Machine-learning estimates, not calculations

| Crystal | Symmetry | Case | Theory | Remark | Result |
|---|---|---|---|---|---|
| monoclinic ZrO2 | P21/c | B on Zr's site next to Ti on Zr's site | estimated HSE06 | shallow levels aren't counted | ε(+/0) − Ev 0.79 eV |
| Al2O3 | R-3c | Re migration by the interstitial mechanism, corundum, charge 0 | ML-HSE06 | - | migration barrier 2.28 eV |
| diamond cubic Si | Fd3̄m, #227 | substitutional Ag paired with substitutional Bi | ML-estimated HSE06 | - | pairing energy (EF at midgap, isolated defects minus complex) 0.62 eV |
| 4H-SiC | P6₃mc, #186 | As replacing Si paired with Zn replacing Si | ML-HSE06 | - | pairing energy (As_Si⁺ + Zn_Si⁰ -> (As_Si-Zn_Si)⁺, isolated defects minus complex) 0.14 eV |
| monoclinic HfO₂ | - | Re replacing Hf paired with Sr replacing Hf | ML-HSE06 | - | pairing energy (Fermi level at the host's own trapped hole's level, isolated defects minus complex) -0.55 eV |
| bixbyite In₂O₃ | - | Sn replacing In paired with the Li interstitial | surrogate HSE06 | - | pairing energy (Sn_In⁺ + Liᵢ⁺ -> (Sn_In-Liᵢ)²⁺, isolated defects minus complex) -0.35 eV |
| wurtzite GaN | P63mc | N on Ga's site next to Sc on Ga's site | ML-HSE06 | - | pairing energy (N_Ga⁻ + Sc_Ga⁰ -> (N_Ga-Sc_Ga)⁻, isolated defects minus complex) 0.62 eV |
| Ge-I | - | substitutional S paired with the Cl interstitial | estimated HSE06 | shallow levels aren't counted | Ec − ε(+/0) 0.09 eV |
| GaSb | F-43m | Hf migration by the vacancy mechanism, zinc-blende, on Ga's site, paired with a vacancy of Ga, charge -2 | estimated r2SCAN | - | migration barrier 1.91 eV |
| zinc-blende ZnS | F4̄3m, #216 | Be replacing Zn paired with Sc replacing Zn | ML-estimated HSE06 | shallow levels aren't counted | ε(0/-) − Ev 3.19 eV |
| HfZrO₄ | Pc, #7 | Fe replacing Hf paired with La replacing Zr, ordered alloy phase | ML-estimated HSE06 | shallow levels aren't counted | ε(+/0) − Ev 0.75 eV |
| wurtzite BeO | P6₃mc, #186 | migration of the Sb interstitial, +5 charge state | ML-estimated r2SCAN | - | migration barrier 4.18 eV |
| tetragonal SrTiO₃ | I4/mcm, #140 | Be replacing Ti paired with La replacing Ti | estimated HSE06 | shallow levels aren't counted | ε(+/0) − Ev 0.63 eV |
| cubic InP | F4̄3m, #216 | Nb replacing In paired with the Cl interstitial | estimated HSE06 | - | pairing energy (Nb_In⁺ + Clᵢ⁻ -> (Nb_In-Clᵢ)⁰, isolated defects minus complex) 0.85 eV |
| tetragonal GeO₂ | - | Ba replacing Ge paired with Si replacing Ge | estimated HSE06 | - | pairing energy (Ba_Ge⁺ + Si_Ge⁰ -> (Ba_Ge-Si_Ge)⁺, isolated defects minus complex) 0.67 eV |
| Si2N2O | Cmc21 | As on N's site next to a vacancy of N | ML-estimated HSE06 | - | pairing energy (As_N⁰ + v_N²⁻ -> (As_N-v_N)²⁻, isolated defects minus complex) 1.3 eV |
| hexagonal BN | - | Sr replacing B paired with the vanadium interstitial | estimated HSE06 | - | pairing energy (EF at the CBM, isolated defects minus complex) 2.23 eV |
| monoclinic Ga₂O₃ | - | Cl replacing O paired with Te replacing O | surrogate HSE06 | - | pairing energy (Cl_O⁺ + Te_O⁰ -> (Cl_O-Te_O)⁺, isolated defects minus complex) 0.15 eV |
| zinc-blende ZnTe | F4̄3m, #216 | migration of the Sc interstitial, +1 charge state | estimated r2SCAN | - | migration barrier 1.2 eV |
| quartz (SiO₂) | P3₂21, #154 | K interstitial paired with the K interstitial | ML-HSE06 | - | pairing energy (Kᵢ⁻ + Kᵢ⁺ -> (Kᵢ-Kᵢ)⁰, isolated defects minus complex) 2.11 eV |
| hexagonal La₂O₃ | - | Hf replacing La paired with Ti replacing La | estimated HSE06 | - | pairing energy (Hf_La⁺ + Ti_La⁰ -> (Hf_La-Ti_La)⁺, isolated defects minus complex) 0.19 eV |
| ordered zinc-blende SiGe | F4̄3m, #216 | migration of the vanadium interstitial, -1 charge state | estimated r2SCAN | - | migration barrier 1.22 eV |
| C | Fd3̄m, #227 | substitutional Se paired with substitutional Si | surrogate HSE06 | - | pairing energy (Se_C⁰ + Si_C⁰ -> (Se_C-Si_C)⁰, isolated defects minus complex) -0.66 eV |
| beta-Si₃N₄ | - | Ag replacing Si paired with P replacing Si | ML-predicted HSE06 | - | pairing energy (Ag_Si⁻ + P_Si⁺ -> (Ag_Si-P_Si)⁰, isolated defects minus complex) 1.17 eV |
| wurtzite ZnO | - | B replacing Zn paired with Si replacing Zn | estimated HSE06 | - | pairing energy (EF at the CBM, isolated defects minus complex) -0.72 eV |
| zinc-blende GaAs | F4̄3m, #216 | Cu replacing Ga paired with Li replacing Ga | estimated HSE06 | shallow levels aren't counted | ε(3-/4-) − Ev 1.3 eV |
| 2H-MoS₂ | P6₃/mmc, #194 | Sc replacing Mo paired with the Cu interstitial | ML-HSE06 | - | pairing energy (Sc_Mo²⁻ + Cuᵢ⁺ -> (Sc_Mo-Cuᵢ)⁻, isolated defects minus complex) 1.12 eV |
| rutile TiO₂ | P4₂/mnm, #136 | Te replacing O paired with the Cu interstitial | ML-estimated HSE06 | - | pairing energy (neutral pair from neutral constituents, isolated defects minus complex) 0.26 eV |
| tetragonal rutile SnO₂ | - | Hf replacing Sn paired with a Sn-on-O antisite defect | ML-predicted HSE06 | shallow levels aren't counted | ε(4+/2+) − Ev 1.58 eV |
| LaAlO3 | R-3c | Co migration by the interstitial mechanism, rhombohedral, charge +2 | surrogate HSE06 | - | migration barrier 2.21 eV |
| cubic BAs | - | Re replacing B paired with the Mn interstitial | ML-predicted HSE06 | shallow levels aren't counted | ε(+/0) − Ev 1.24 eV |
| 2H-WS₂ | - | Ag replacing W paired with C replacing W | ML-predicted HSE06 | - | pairing energy (EF at midgap, isolated defects minus complex) 0.78 eV |